Estimates for ideal, clean interfaces

LaCu2(10-11)/SrMg(100); surrogate r2SCAN+rVV10; work of separation 1.6 J/m²
Pd(110)/RbIO3(11-20); surrogate r2SCAN+rVV10 (remark: this method failed a lab check: work of separation); work of separation 0.9 J/m²
P4/mmm CoPt(100) on P42/mnm MgH2(110); surrogate r2SCAN+rVV10 (remark: this method failed a lab check: work of separation); work of separation 2.5 J/m²
Zr(0001)/MnPt(110); surrogate r2SCAN+rVV10; work of separation 4.3 J/m²
WSi2(110)/Na(111); surrogate r2SCAN+rVV10; work of separation 1.4 J/m²
ZrN(100)/cubic CdS(100); surrogate r2SCAN+rVV10 (remark: this method failed a lab check: work of separation); work of separation 1 J/m²
Sn(110)/TiO2(110) (P42/mnm); surrogate r2SCAN+rVV10 (remark: this method failed a lab check: work of separation); work of separation 0.7 J/m²
Fm-3m NiSi2(110) on Fm-3m Ir(100); surrogate r2SCAN+rVV10; work of separation 4.7 J/m²
Pm-3m SrTl(110) on P42/mnm TaO2(101); surrogate r2SCAN+rVV10; work of separation 1.2 J/m²
TlInSe2(110)/CaZn2As2(10-11); surrogate r2SCAN+rVV10; work of separation 0.5 J/m²
In(101) on top of rutile-structured SiO2(100); surrogate r2SCAN+rVV10 (remark: this method failed a lab check: a work of adhesion's change between two substrates); work of separation 0.3 J/m²
Mg(0001) on La-ended La2SiO5(010) (X1 oxyorthosilicate structure); surrogate r2SCAN+rVV10 (remark: this method failed a lab check: a work of adhesion's change between two substrates); work of separation 0.8 J/m²